Output of a DFT surrogate (not calculations):

When TlSeI (Pnma) is calculated with ML-r²SCAN+rVV10, the bulk modulus is 18.5 GPa. We ran ML-r²SCAN+U on the (10-10) surface of Ni4Nb2O9 (P-3c1) and found that its ionization potential is 6.06 eV. We ran ML-r2SCAN on Sm deposited on GaN(000-1) and found that its interface energy is -1.98 J/m². When TiSb2 on Si(111) is calculated with ML-r2SCAN, the interface energy is 0.96 J/m². When cubic SrO(100) on top of trigonal CaCd2As2(0001) is calculated with ML-r²SCAN+rVV10 with HSE06 band edges, the valence offset (film less substrate) is -2.50 eV. When amorphous Se72K28 oxide is calculated with ML-r²SCAN+rVV10 (remark: a learned potential made the glass), the density is 3.77 g/cm³. We ran ML-r²SCAN with HSE06 band edges on the point defect S_i in cooperite (PtS) (in the growth limit that most favours this defect) (remark: further charges may be stable) and found that its formation energy with Fermi level in mid gap is 3.59 eV. We ran ML-r²SCAN+rVV10 on Cmce CoGe2(110) on P63/mmc WSe2(0001) (remark: this method failed a lab check) and found that its work of separation is 0.54 J/m². We ran ML-r2SCAN on Os3Rh(201) (Cmmm) and found that its adsorption energy of OH by r2SCAN is -0.30 eV. When YZrSn (P4/nmm) is calculated with ML-r²SCAN, from the Fermi surface, the mean plasma frequency is 2.74 eV. We ran ML-HSE06 on a-S0.56Ge0.21Ga0.12Se0.11 (remark: a learned potential made the glass) and found that its predicted gap without tail states is 2.70 eV. We ran ML-r²SCAN+U+rVV10 on MgMoO4 (P-62m) (remark: without LO-TO splitting) and found that its highest zone-center phonon is 1004 cm-1.